BaMn3O6Se3Sr2 (P63/mmc), temp. 300 K
functional: ML-r²SCAN
k_L (no isotope scattering): 3.24 W m-1 K-1

Mg2O10TiTm2Zn3 (P21/c)
functional: ML-r²SCAN
directionally averaged lattice thermal conductivity κ_l at room temperature for a monoisotopic composition (Peierls–Boltzmann equation, r2SCAN): 4.8 W m-1 K-1